Estimates, from a fitted model

For each compound: ML-estimated volume resistivity [μΩ cm]; ML-estimated enthalpy of formation from the elements [eV/atom]; ML-estimated maximum zone-centre phonon frequency [cm⁻¹]; ML-estimated volume per atom [Å³ per atom]
Eu-Bi-Pd compound EuBiPd is 130 -0.91 140 25.2
Nd(FeSi)2 is 80 -0.58 400 16.00
La2GdSb2P is 110 -1.44 240 30.2
Ce-Mg-Al compound CeMgAl3 is 54 -0.39 350 21.3
Ti2CSe (P63/mmc) is 53 -1.21 590 13.44
As3BeCo2Na is 120 -0.36 470 16.38
Nd-Pt-Be compound NdPtBe is 71 -0.82 430 18.61
Cs-Rb compound Cs0.98Rb0.02 (#229) is 24 -0.09 140 110.8